Predictions of a model fitted to DFT for materials that may not exist (not calculations):

Cu$_{4}$NiThZn (R3m, #160) was studied in ML-DFT (r2SCAN), where its resistivity times mean free path along worst axis equals 18.2 ×10⁻¹⁶ Ω m².